# Surrogate-model predictions for known or invented materials

formula; space group; system; functional; remark; result
Sr3Ca2PPd18; R-3, No. 148; -; ML-r²SCAN; -; plasma frequency 2.6 eV
Pd2Cd3Zn6O13; Immm, No. 71; (011) slab; ML-r²SCAN; -; adsorption energy of CO by r2SCAN -1.2 eV
YLa2O2; I4/mmm, No. 139; yttrium–lanthanum anti-site defect pair, charge: 0; ML-r²SCAN; -; energy to exchange two nearby atoms 0.2 eV
Sr2GeTe2S2; P21/m, No. 11; Ge vacancy defect (Vac(Ge)); ML-r2SCAN+rVV10 with HSE06 band edges; further charges may be stable; transition level above valence band (+1/0) 0.5 eV
CaAgP; P63/mmc; -; ML-HSE06 with spin-orbit coupling; -; predicted band gap 0.7 eV
amorphous Se0.82Si0.11Ge0.07; -; -; ML-r2SCAN+D3; a learned potential made the glass; formation energy -0.1 eV/atom
amorphous SiO2/HfO2 with an oxide layer of 50% Mg and 50% Y, at 3.6×10¹⁴ cations/cm²; -; -; ML-r²SCAN; "a learned potential made the glass; this method failed a lab check; the HfO2 is largely crystalline"; threshold shift -0.37 V
Ga2SbP; P-4m2, No. 115; (110) slab; ML-r²SCAN; -; surface energy 0.6 J/m²